Surrogate-model predictions for known or invented materials:

We ran ML-r2SCAN+D4 on Mn₄NiPd [P4/mmm, #123] and found that its largest site-resolved magnetic moment is 4 Bohr magnetons.

When MnFeGa₄O₈ [I-4m2, #119] is calculated with ML-r2SCAN+U, the largest site-resolved magnetic moment is 4 Bohr magnetons.